Estimates for ideal, clean interfaces

[ML-estimated r2SCAN+rVV10] protactinium(110)/ruthenium diboride (001) interface: ideal work of separation = 5.4 J m⁻²